SrZnO2(100)/PbZrO3(001) heterojunction / ML-r2SCAN+rVV10 with HSE06 band edges / band offset VBM(SrZnO2) − VBM(PbZrO3) -0.06 eV